| formula | space group | system | method | E_vac − EF [eV] |
|---|---|---|---|---|
| MAX-phase InNZr₂ | - | (30-31)-oriented surface | ML-DFT-LDA | 3.85 |
| bcc strontium | - | (310)-oriented surface | ML-r2SCAN meta-GGA | 2.54 |
| ordered Y₅Ge₁.₅Si₁.₅ | P-62m | (0001)-oriented surface | ML-r2SCAN meta-GGA | 2.57 |
| As₃Co₄In | Imm2 | (051)-oriented surface | ML-r2SCAN meta-GGA | 4.66 |
| B₄CaW | Pbam | (211)-oriented surface | ML-r2SCAN meta-GGA | 3.87 |
| Cr₅GaSb | P4/mmm | (102)-oriented surface | ML-r2SCAN meta-GGA | 4.18 |
| Cu₄LaMg₂Sr | P6₃/mmc | (10-10)-oriented surface | ML-r2SCAN meta-GGA | 3.10 |
| GaMnPd₂ | Fm-3m | (110)-oriented surface | ML-r2SCAN meta-GGA | 4.53 |
| GaPt | P6₃/mmc | (10-10)-oriented surface | ML-r2SCAN meta-GGA | 4.42 |
| BS₃Se₂Y₆ | C2/m | (10-1)-oriented surface | ML-r2SCAN+rVV10 | 2.65 |
| Y21Mg3Al7In5Pt21 | Cmcm | (061) surface | ML-r2SCAN meta-GGA | 3.53 |
| La3NSe2 | C2/c | (110) surface | ML-r2SCAN+rVV10 | 2.72 |
| BaCuSi | P4/nmm | (112) surface | ML-r2SCAN+rVV10 | 2.70 |
| Ba₂ScSe₆Ta | R-3m | (10-17)-oriented surface | ML-r2SCAN+rVV10 | 4.95 |
| PRhSi | Pmn2₁ | (010)-oriented surface | ML-DFT (PBEsol) | 5.08 |
| AlB₈Mo₂V | P6/mmm | (10-11)-oriented surface | ML-r2SCAN meta-GGA | 4.66 |